These calculated values have been blurred a little, so none is exact

{"formula": "BAs", "sg": "F-43m", "case": "interstitial Sn diffusion, zinc-blende, charge +2", "xc": "approximate r2SCAN", "remark": "r2SCAN's barrier changed by +1.13 eV from the smaller supercell to the larger, so it may not be converged in the cell's size; In r2SCAN the search met a form with two or more host atoms on other elements' sites, 2.9 eV under the path's top", "energy barrier for diffusion (excluding formation) (in all three dimensions) [eV]": 3.3}